Surrogate-model predictions for real and hypothetical materials (not first-principles results):

## cubic Fe (Im-3m, no. 229), dilute Mn impurity
ML-r²SCAN results
solution energy relative to the elemental solute: 0.2 eV

## rhombohedral Sb (R-3m, no. 166), dilute Mg impurity
ML-r2SCAN+rVV10 results
solution energy relative to the elemental solute: 0.0 eV